{"formula": "FHfLuO3", "sg": "P2_1", "xc": "ML-r²SCAN, quasi-harmonic to first order", "direction-averaged linear expansion coefficient α_L(300 K) computed with the r2SCAN functional [ppm/K]": 7}
{"formula": "AuPb4Se3Tl", "sg": "Pca2_1", "xc": "ML-r2SCAN", "average linear thermal expansivity at T = 300 K [ppm/K]": 19}